Surrogate-model predictions

We ran ML-estimated r²SCAN+rVV10 on LaPd₃ (110) [Pm3̄m]/TiS₃ (001) [P2₁/m] (remark: this method failed a lab check: work of separation) and found that its work of separation per unit area is 1.69 J/m^2. When Co (0001) [P6₃/mmc]/SrZnO₂ (001) [Pnma] is calculated with ML-estimated r²SCAN+rVV10 (remark: this method failed a lab check: work of separation), the work of separation per unit area is 1.72 J/m^2. When V₂C (010) [Pbcn]/Ni₃B (001) [Pnma] is calculated with ML-estimated r²SCAN+rVV10, the work of separation per unit area is 5.48 J/m^2. We ran ML-estimated r²SCAN+rVV10 on the MoSi-terminated Mo₃Si (001)/Ni (111) interface (remark: this method has passed no lab check, and failed one on pairs that react) and found that its interface separation energy is 4.62 J/m^2. We ran ML-estimated r²SCAN+rVV10 on La (100) [Fm3̄m]/PdHg (110) [P4/mmm] and found that its work of separation per unit area is 2.41 J/m^2. We ran ML-estimated r²SCAN+rVV10 on P42/mcm AgTaF6(001) on P4/nmm NaMgAs(001) and found that its work of separation per unit area is 1.17 J/m^2. When I4/mcm Mo5Si3(101) on Pm-3m TmMg(110) is calculated with ML-estimated r²SCAN+rVV10, the work of separation per unit area is 3.17 J/m^2. We ran ML-estimated r²SCAN+rVV10 on Sr₂GeSe₄ (100) [Ama2]/AlP (110) [F4̄3m] and found that its work of separation per unit area is 0.61 J/m^2. We ran ML-estimated r²SCAN+rVV10 on Pt (100) [Fm3̄m]/PrNbO₄ (221̄) [C2/c] (remark: this method failed a lab check: work of separation) and found that its work of separation per unit area is 1.5 J/m^2. When PdCoO₂ (011̄2) [R3̄m]/GaN (111)A [F4̄3m] is calculated with ML-estimated r²SCAN+rVV10 (remark: this method failed a lab check: work of separation), the work of separation per unit area is 2.18 J/m^2. When K₂HgO₂ (001) [I4/mmm]/GaN (112̄0) [P6₃mc] is calculated with ML-estimated r²SCAN+rVV10, the work of separation per unit area is 0.76 J/m^2. We ran ML-estimated r²SCAN+rVV10 on TeO₃ (011̄2) [R3̄c]/ZnO (101̄0) [P6₃mc] and found that its work of separation per unit area is 1.65 J/m^2. When WN (0001) [P6̄m2]/WC (101̄0) [P6̄m2] is calculated with ML-estimated r²SCAN+rVV10, the work of separation per unit area is 6.28 J/m^2. When Sr₂Sn (001) [Pnma]/BeO (101̄0) [P6₃mc] is calculated with ML-estimated r²SCAN+rVV10, the work of separation per unit area is 0.87 J/m^2. We ran ML-estimated r²SCAN+rVV10 on FeRh (100) [Pm3̄m]/Mn₂Au (110) [I4/mmm] and found that its work of separation per unit area is 3.16 J/m^2. We ran ML-estimated r²SCAN+rVV10 on Ti₂N (111) [P4₂/mnm]/Zn₂V₂O₇ (021) [C2/m] (remark: this method failed a lab check: work of separation) and found that its work of separation per unit area is 3.56 J/m^2. We ran ML-estimated r²SCAN+rVV10 on Pbcn FeAl3Si2(100) on Cmcm CaAg(010) and found that its work of separation per unit area is 1.69 J/m^2. We ran ML-estimated r²SCAN+rVV10 on Rh (100) [Fm3̄m]/AlSb (100) [F4̄3m] (remark: this method failed a lab check: work of separation) and found that its work of separation per unit area is 3.74 J/m^2. When TiO₂ (110) [P4₂/mnm]/SrZrO₃ (110) [Pm3̄m] is calculated with ML-estimated r²SCAN+rVV10, the work of separation per unit area is 1.1 J/m^2. When Zr₂N₂S (0001) [P6₃/mmc]/Ca₂Pt₃O₈ (0001) [R3̄m] is calculated with ML-estimated r²SCAN+rVV10, the work of separation per unit area is 0.64 J/m^2. We ran ML-estimated r²SCAN+rVV10 on Ti₂InN (0001) [P6₃/mmc]/HfB₂ (101̄1) [P6/mmm] and found that its work of separation per unit area is 4.28 J/m^2. We ran ML-estimated r²SCAN+rVV10 on AlB₂ (0001) [P6/mmm]/4H SiC (0001)A (remark: this method failed a lab check: work of separation) and found that its work of separation per unit area is 3.97 J/m^2. When Zr₅Te₄ (110) [I4/m]/Ta₃N₅ (001) [Cmcm] is calculated with ML-estimated r²SCAN+rVV10 (remark: this method failed a lab check: work of separation), the work of separation per unit area is 1.56 J/m^2. When LaMg (110) [Pm3̄m]/V₂AlC (0001) [P6₃/mmc] is calculated with ML-estimated r²SCAN+rVV10, the work of separation per unit area is 2.86 J/m^2.